Surrogate-model predictions

A Co–Fe defect pair (Co_i–Fe_Al) in wurtzite aluminum nitride was studied in ML-predicted HSE06, where its E_bind ((Fe_Al–Co_i)^{2+} from Fe_Al^{0} + Co_i^{2+}, energy released on pairing) equals 0.34 eV.
A P–Cd defect pair (P_C–Cd_C) in cubic diamond (carbon) was studied in estimated HSE06, where its E_bind ((Cd_C–P_C)^{-} from Cd_C^{2-} + P_C^{+}, energy released on pairing) equals 1.41 eV.
A P–Fe defect pair (P_O–Fe_Si) in low quartz (silica) was studied in ML-HSE06, where its E_bind ((Fe_Si–P_O)^{2+} from Fe_Si^{+} + P_O^{+}, energy released on pairing) equals 3.23 eV.
Within surrogate HSE06, a Cu–Te defect pair (Cu_i–Te_O) in baddeleyite-type hafnium oxide is found to have an E_bind ((Te_O–Cu_i)^{+} from Te_O^{0} + Cu_i^{+}, energy released on pairing) of 0.76 eV.